Surrogate-model predictions

1. wurtzite BeO (P63mc), Fe on Be's site next to interstitial Fe: estimated HSE06 E_bind (Fe_Be^• + Fe_i^• → (Fe_Be-Fe_i)^••, energy cost of separating the pair) 0.61 eV
2. zinc telluride, interstitial Pd diffusion, q=+2: ML-predicted HSE06 migration barrier 0.72 eV
3. zinc-blende ZnS (No. 216), Li–vacancy pair moving on the Zn sublattice, q=-3: estimated HSE06 migration barrier 1.12 eV
4. 3C-carborundum (No. 216), interstitial Mg diffusion, q=+2: ML-predicted HSE06 migration barrier 2.46 eV
5. indium gallium zinc oxide (No. 10), F in an interstitial position next to S substituting for O (F_i–S_O), ordered alloy phase: estimated HSE06 E_bind (neutral defects, energy cost of separating the pair) 0.99 eV
6. hafnium(IV) oxide (No. 29), Nb substituting for Hf next to C substituting for O (NbHf–CO): ML-estimated HSE06 (remark: shallow levels aren't counted) (5+/3+) level relative to the valence band maximum 2.5 eV
7. beta-Si3N4 (P63/m), Ga on Si's site next to Li on Si's site: ML-estimated HSE06 (remark: shallow levels aren't counted) (2−/3−) level relative to the valence band maximum 2.46 eV
8. hexagonal lanthanum sesquioxide, Mn substituting for La next to C substituting for La (MnLa–CLa): ML-estimated HSE06 E_bind (C_La^• + Mn_La′ → (C_La-Mn_La)^×, energy cost of separating the pair) 0.67 eV
9. zinc-blende GaAs (F-43m), interstitial H next to interstitial H: ML-predicted HSE06 E_bind (H_i′ + H_i^• → (H_i-H_i)^×, energy cost of separating the pair) 1.89 eV
10. monoclinic zirconium(IV) oxide (No. 14), F in an interstitial position next to In substituting for Zr (F_i–In_Zr): ML-HSE06 (remark: shallow levels aren't counted) (0/2−) level relative to the valence band maximum 1.69 eV
11. sinoite (disilicon dinitride oxide), H in an interstitial position next to Mo substituting for Si (H_i–Mo_Si): ML-predicted HSE06 E_bind (neutral defects, energy cost of separating the pair) 1.65 eV
12. cadmium(II) telluride, F in an interstitial position next to Cl in an interstitial position (F_i–Cl_i): estimated HSE06 E_bind (Cl_i^• + F_i′ → (Cl_i-F_i)^×, energy cost of separating the pair) 0.66 eV
13. ZnO (P63mc), Fe migration by the interstitial mechanism, wurtzite, charge +2: ML-r²SCAN migration barrier 0.84 eV
14. magnesium monoxide, Te substituting for O next to Al substituting for Mg (TeO–AlMg): ML-HSE06 E_bind (Al_Mg^• + Te_O^•••• → (Al_Mg-Te_O)^•••••, energy cost of separating the pair) -0.87 eV
15. bixbyite yttrium sesquioxide (No. 206), interstitial Co diffusion, q=+3: ML-HSE06 migration barrier 1.71 eV
16. Al2O3 (R-3c), As migration by the interstitial mechanism, corundum, charge +1: ML-HSE06 migration barrier 2.14 eV
17. zircon-type hafnium(IV) silicate (No. 141), P–vacancy pair moving on the O sublattice, q=-1: ML-estimated r²SCAN migration barrier 4.04 eV
18. aluminium nitride, Cl in an interstitial position next to Ca substituting for Al (Cl_i–Ca_Al): surrogate HSE06 E_bind (Ca_Al^• + Cl_i^• → (Ca_Al-Cl_i)^••, energy cost of separating the pair) 0.38 eV
19. rutile tin(IV) oxide, Sb substituting for Sn next to Ag substituting for Sn (SbSn–AgSn): ML-HSE06 E_bind (Ag_Sn′′′ + Sb_Sn^• → (Ag_Sn-Sb_Sn)′′, energy cost of separating the pair) 1.32 eV
20. α-quartz silicon(IV) oxide (No. 154), interstitial Fe diffusion, q=0: ML-predicted r²SCAN migration barrier 0.38 eV
21. beta-gallium sesquioxide (No. 12), Li in an interstitial position next to Ti substituting for Ga (Li_i–Ti_Ga): surrogate HSE06 E_bind (E_F at midgap, energy cost of separating the pair) -0.38 eV
22. rutile titanium(IV) oxide (No. 136), Lu substituting for Ti next to Ge substituting for Ti (LuTi–GeTi): ML-predicted HSE06 E_bind (Ge_Ti^× + Lu_Ti^• → (Ge_Ti-Lu_Ti)^•, energy cost of separating the pair) 0.17 eV
23. indium monophosphide, Y substituting for In next to W substituting for In (YIn–WIn): surrogate HSE06 E_bind (neutral defects, energy cost of separating the pair) 0.1 eV
24. fluorite-type nickel disilicide (No. 225), In–vacancy pair moving on the Si sublattice: estimated r²SCAN migration barrier 1.97 eV
25. gallium mononitride, Ga-site vacancy next to Ag substituting for Ga (VGa–AgGa): estimated HSE06 E_bind (neutral defects, energy cost of separating the pair) 1.8 eV
26. aluminium arsenide, C in an interstitial position next to Na substituting for Al (C_i–Na_Al): surrogate HSE06 E_bind (E_F at the VBM, energy cost of separating the pair) 1.18 eV
27. diamond-cubic carbon (No. 227), Re–vacancy pair moving on the C sublattice, q=+1: surrogate HSE06 migration barrier 8.36 eV
28. SrTiO3 (I4/mcm), F migration by the vacancy mechanism, tetragonal, on O's site, paired with a vacancy of O, charge +1: ML-r²SCAN migration barrier 1.75 eV
29. hafnium zirconate (No. 7), F in an interstitial position next to P substituting for Zr (F_i–P_Zr), ordered alloy phase: surrogate HSE06 E_bind (P_Zr^• + F_i^• → (P_Zr-F_i)^••, energy cost of separating the pair) 0.56 eV
30. α-quartz germanium(IV) oxide (No. 152), Cl substituting for O next to Ca substituting for Ge (ClO–CaGe): estimated HSE06 E_bind (Ca_Ge′′ + Cl_O^• → (Ca_Ge-Cl_O)′, energy cost of separating the pair) 2.35 eV
31. zinc-blende ZnSe (F-43m), Ga on Se's site next to interstitial Fe: ML-estimated HSE06 (remark: shallow levels aren't counted) (2+/+) level's depth below the conduction band minimum 2.22 eV
32. 2H-tungsten(IV) sulfide, H in an interstitial position next to Hf substituting for W (H_i–Hf_W): surrogate HSE06 E_bind (neutral defects, energy cost of separating the pair) 1.84 eV